Source of all values: a machine-learned model estimating the named method's output, not calculations or measurements. Some random noise has been added.

For reference, the surrogate r2SCAN dopant segregation energy for interstitial chlorine at the junction of Sb (arsenic type) and Si(111) (remark: an idealized interface) is -4.2 eV.
Property: solute segregation energy (energy with the dopant at its preferred interface site less that with it in the semiconductor); system: ScNi2Ga on Si(111) with the C_Si substitutional defect at the interface (remark: an idealized interface); surrogate r2SCAN value: -0.8 eV.
The surrogate HSE06 result for the E_bind for neutral defects (> 0 is attractive) of a complex of substitutional arsenic on the germanium site and substitutional magnesium on the silicon site (As_Ge–Mg_Si) in zinc-blende SiGe (F-43m, modeled as an ordered alloy) is 2.3 eV.
Result for the Ni(111)-on-MgGa2O4(001) interface carrying 2/3 ML of oxygen (remark: this method failed a lab check: a work of adhesion's change between two substrates), surrogate r²SCAN+rVV10 level, relaxed work of separation (impurity left on the energetically preferred surface): about 0.5 J/m2.
Surrogate HSE06 | the zinc interstitial adjacent to an indium atom occupying a germanium lattice site in zinc-blende GeSi (F-43m, no. 216, modeled as an ordered alloy) | binding energy of the complex (positive if bound) for neutral pair from neutral constituents | about 1.5 eV
If you need the segregation energy (dopant energy at the best interface site minus that inside the semiconductor) for sulfur substituting for Si at the interface that Si(111) forms with Pt2Ge (remark: an idealized interface), surrogate r2SCAN gives about -1.53 eV.
Going by surrogate r²SCAN+rVV10, the relaxed adhesion energy (work per area to split the interface, minimized over which surface keeps the impurity) for Nb(110) in contact with LaScO3(010) across an interface containing carbon at an areal density of 12.2 nm^-2 (remark: this method failed a lab check: a work of adhesion's change between two substrates) should be 2.14 J/m2.
